Estimates, from a fitted model

Columns: ML-estimated band gap [eV]; ML-estimated room-temperature thermal conductivity [W m⁻¹ K⁻¹]; ML-estimated static dielectric constant; ML-estimated volume per atom V₀ [Å³]; ML-estimated hardness [gigapascals]
TiGa2O5: 3.60 4.9 20.2 11.02 9.2
KCr3Te3WO14: 2.67 1.5 14.0 14.05 5.7
NdGaSi2O7: 6.27 2.5 10.0 11.83 9.6
Be2Ge0.05O4Si0.95: 8.16 17 5.9 8.85 15.0
LaO(OH): 5.35 4.0 18.5 13.00 4.63
barium samarium sulfide (Ba6Sm6S17): 2.46 1.3 21.1 27.4 2.37
lanthanum dysprosium cadmium phosphide (LaDyCd3P4): 0.75 1.8 23.5 23.3 3.76
BaCuSbSe2.95S0.05: 1.46 0.57 18.9 27.2 1.43